Formula	Theory	Remark	Young's modulus [GPa]
amorphous B₀.₇Ba₀.₃Ox	ML-r2SCAN+rVV10	a learned potential made the glass	43.3